Properties predicted by machine learning for real and hypothetical materials (not first-principles results)

With ML-r2SCAN+rVV10, we obtain for monolayer PtS2 on NbSe2 an unrelaxed W<sub>sep</sub> of 0.31 J m-2.

With ML-r2SCAN+rVV10, we obtain for monolayer Sb<sub>2</sub>Te<sub>3</sub> contacted by Pt<sub>3</sub>Sn(111) an unrelaxed W<sub>sep</sub> of 1.30 J m-2.

With ML-r2SCAN+rVV10, we obtain for monolayer h-BN on Nb2CS2 an unrelaxed W<sub>sep</sub> of 0.30 J m-2.

Calculations on monolayer BiOI on In(101) with ML-r2SCAN+rVV10 yield an unrelaxed W<sub>sep</sub> of 0.32 J m-2.

Calculations on monolayer MoSe<sub>2</sub> contacted by NiTe<sub>2</sub> with ML-r2SCAN+rVV10 yield an unrelaxed W<sub>sep</sub> of 0.30 J m-2.

Calculations on monolayer WSe2 on Zn(10-10) with ML-r2SCAN+rVV10 yield an unrelaxed W<sub>sep</sub> of 0.40 J m-2.

Calculations on monolayer MoSe<sub>2</sub> contacted by Ni(111) with ML-r2SCAN+rVV10 yield an unrelaxed W<sub>sep</sub> of 1.24 J m-2.

Calculations on monolayer MoSSe (Se side down) on Ru(11-20) with ML-r2SCAN+rVV10 yield an unrelaxed W<sub>sep</sub> of 1.75 J m-2.

With ML-r2SCAN+rVV10, we obtain for monolayer WSe<sub>2</sub> contacted by NiSi<sub>2</sub>(111) an unrelaxed W<sub>sep</sub> of 0.36 J m-2.

With ML-r2SCAN+rVV10, we obtain for monolayer ZrNCl contacted by Rh(100) an unrelaxed W<sub>sep</sub> of 0.54 J m-2.

With ML-r2SCAN+rVV10, we obtain for monolayer PtTe<sub>2</sub> contacted by In(001) an unrelaxed W<sub>sep</sub> of 0.52 J m-2.

Calculations on monolayer α-In2Se3 (tetrahedral In down) on Ru(10-10) with ML-r2SCAN+rVV10 yield an unrelaxed W<sub>sep</sub> of 4.29 J m-2.

With ML-r2SCAN+rVV10, we obtain for monolayer GaS contacted by ZrSiTe an unrelaxed W<sub>sep</sub> of 0.24 J m-2.

With ML-r2SCAN+rVV10, we obtain for monolayer ZrS<sub>2</sub> contacted by RuO<sub>2</sub>(110) an unrelaxed W<sub>sep</sub> of 0.32 J m-2.

With ML-r2SCAN+rVV10, we obtain for monolayer MoSi2N4 on NiSi2(111) an unrelaxed W<sub>sep</sub> of 0.31 J m-2.

With ML-r2SCAN+rVV10, we obtain for monolayer SnO contacted by graphite an unrelaxed W<sub>sep</sub> of 0.22 J m-2.

With ML-r2SCAN+rVV10, we obtain for monolayer HfSe<sub>2</sub> contacted by Hf(0001) an unrelaxed W<sub>sep</sub> of 1.97 J m-2.

With ML-r2SCAN+rVV10, we obtain for monolayer Bi2Se3 on CoSi2(110) an unrelaxed W<sub>sep</sub> of 1.50 J m-2.

With ML-r2SCAN+rVV10, we obtain for monolayer GeS contacted by ZrN(100) an unrelaxed W<sub>sep</sub> of 1.36 J m-2.

Calculations on monolayer phosphorene contacted by Zr(10-10) with ML-r2SCAN+rVV10 yield an unrelaxed W<sub>sep</sub> of 5.96 J m-2.

With ML-r2SCAN+rVV10, we obtain for monolayer BiOI contacted by CoSi<sub>2</sub>(110) an unrelaxed W<sub>sep</sub> of 0.32 J m-2.

With ML-r2SCAN+rVV10, we obtain for monolayer ZrNCl contacted by Ir(110) an unrelaxed W<sub>sep</sub> of 0.64 J m-2.

Calculations on monolayer MoS<sub>2</sub> contacted by Sb(01-12) with ML-r2SCAN+rVV10 yield an unrelaxed W<sub>sep</sub> of 0.36 J m-2.

With ML-r2SCAN+rVV10, we obtain for monolayer arsenene contacted by PtTe an unrelaxed W<sub>sep</sub> of 0.32 J m-2.